Predictions of a model fitted to DFT for possibly hypothetical materials.

Within ML-r2SCAN, Sr2LaRuO6 (space group R-3) is found to have a lattice vibrational free energy at 600 K of -90 meV atom⁻¹. Within ML-r2SCAN+rVV10, AcBrClF (space group P4mm) is found to have a lattice vibrational free energy at 600 K of -177 meV atom⁻¹. Within ML-r2SCAN, NaS$_{2}$Tm (space group R$\bar{3}$m) is found to have a lattice vibrational free energy at 600 K of -143 meV atom⁻¹. Within ML-r2SCAN, As$_{6}$Mn$_{4}$N$_{12}$S (space group I$\bar{4}$3m) is found to have a lattice vibrational free energy at 600 K of -33 meV atom⁻¹. Within ML-r2SCAN, Ga$_{9}$O$_{2}$S$_{13}$Tl$_{3}$ (space group P$\bar{6}$) is found to have a lattice vibrational free energy at 600 K of -145 meV atom⁻¹. Within ML-r2SCAN, BrGa$_{3}$Li$_{4}$O$_{12}$Si$_{3}$ sodalite is found to have a lattice vibrational free energy at 600 K of -17 meV atom⁻¹. Within ML-r2SCAN, F$_{6}$InLu (space group Pmn2$_{1}$) is found to have a lattice vibrational free energy at 600 K of -98 meV atom⁻¹. Pr2SiO4(CN2) (space group P-1) was studied in ML-r2SCAN, where its lattice vibrational free energy at 600 K equals -21 meV atom⁻¹. Within ML-r2SCAN+U, Ba$_{4}$DyNbO$_{8}$ (space group Cmmm) is found to have a lattice vibrational free energy at 600 K of -114 meV atom⁻¹. Bi$_{5}$Ca$_{3}$Mg (space group P4/mmm) was studied in ML-r2SCAN+rVV10, where its lattice vibrational free energy at 600 K equals -248 meV atom⁻¹. Within ML-r2SCAN, CaO$_{3}$Os (space group P6$_{3}$/mmc) is found to have a lattice vibrational free energy at 600 K of -63 meV atom⁻¹. K$_{4}$O$_{7}$P$_{2}$ (space group P6$_{3}$/mmc) was studied in ML-r2SCAN, where its lattice vibrational free energy at 600 K equals -66 meV atom⁻¹.